These calculated values have been blurred a little, so none is exact

bulk 2H-MoS2, Ti on Mo's site | approximate HSE06 | transition level above valence band (-1/-2) 0.51 eV